Predictions of a model fitted to DFT for materials that may not exist.

[ML-DFT-r2SCAN] Cs2SFe(CN)6 in Fm-3m, cubic: ZPVE = 100 meV per atom
[ML-DFT-r2SCAN] Ca3Al3Ag2CNCl10 in P-1, triclinic: ZPVE = 43 meV per atom
[ML-DFT-r2SCAN] Pr3Si2O8I in C2/c: ZPVE = 72 meV per atom
[ML-DFT-r2SCAN] manganese monosilicide (MnSi) in P6/mmm, hexagonal: ZPVE = 52 meV per atom